Values estimated by a neural network for real and hypothetical materials (not calculations)

ML-r2SCAN+U+rVV10 predicts that MgSb2F12 (P-1, #2) has a vibrational free energy (600 K) of -72 meV/atom.
ML-r2SCAN+rVV10 predicts that CsTmS2 (P63/mmc) has a vibrational free energy (600 K) of -177 meV/atom.